Neural-network predictions for real and hypothetical materials

When Mo2MnBe3 (P6_3/mmc) is calculated with ML-r²SCAN, the formation energy is -0.1 eV atom⁻¹.